Estimates, from a fitted model

For each compound: ML-estimated modulus of compression [GPa]; ML-estimated enthalpy of formation ΔH_f [eV per atom]; ML-estimated Debye temperature [K]; ML-estimated melting point [K]; ML-estimated total thermal conductivity [W/(cm K)]
P-1 PrPCl5CO7 = 18, -1.53, 200, 500, 0.0137
Sr2Ir2Se5 = 64, -1.04, 190, 1477, 0.0157
LaAgN2 = 110, -0.64, 330, 1479, 0.0467
Pr2Ga4O9 = 160, -2.79, 490, 1933, 0.058
Ca0.01Eu0.99B6 = 140, -0.56, 630, 2530, 0.195
Ga0.92In0.08Sb = 55, -0.20, 260, 911, 0.112
HZn = 49, 0.01, 330, 575, 0.070
Dy2O7Pt2 = 220, -2.24, 400, 2047, 0.059
Nd1.9Ho0.1O3 = 140, -3.74, 370, 2409, 0.0282
Yb3Co9Si2C11 = 200, -0.23, 450, 1768, 0.093
SrPt = 65, -0.76, 200, 1750, 0.384
CsGd3O5 = 90, -3.41, 310, 2253, 0.0164
Co0.57MnGa2.43 = 110, -0.25, 370, 1074, 0.134
Cu0.73Co2.27O4 = 180, -1.20, 430, 1454, 0.082
Fe2.925Ca0.0745Ba0.0065Mg0.069Al1.9Si3O12 = 180, -2.76, 710, 1732, 0.0432
ReCoRuZn = 250, -0.05, 340, 1603, 0.137
Sb12S = 38, -0.05, 190, 713, 0.063
Na5ClO6 = 42, -1.36, 410, 907, 0.0241
Al4Cr = 110, -0.14, 540, 1303, 0.0501
Ta5Rh6 = 250, -0.52, 270, 2053, 0.116
Rb0.1K2.9Sb = 14, -0.49, 170, 1026, 0.0092
Mn3Sb2O8 = 150, -1.87, 470, 1665, 0.0462
F3Sb7 = 35, -0.82, 200, 683, 0.0266
ZrBaFe4 = 80, -0.01, 270, 1341, 0.082